At the ML-DFT (r2SCAN) level, a-HfSiO4 with a crystalline NbWC2 overlayer (remark: a learned potential made the glass; this method failed a lab check) shows an effective work function of 4.45 eV.
At the ML-DFT (r2SCAN) level, crystalline CuRh on amorphous ZrO2 with 7 O/nm² between them (remark: a learned potential made the glass; this method failed a lab check) shows an effective work function of 5.85 eV.
According to ML-DFT (r2SCAN), a-Al2O3 with a crystalline Ti3MoN4 overlayer, with 4.5 interfacial O atoms per nm² (remark: a learned potential made the glass; this method failed a lab check) has an effective work function of 5.43 eV.
According to ML-DFT (r2SCAN), MgTi on amorphous SiO2 (remark: a learned potential made the glass; this method failed a lab check) has an effective work function of 3.39 eV.